{"compound": "Ta3Ni on amorphous HfO2", "method": "ML-r2SCAN meta-GGA", "remark": "a learned potential made the glass", "unrelaxed W_sep [J/m2]": 3.27}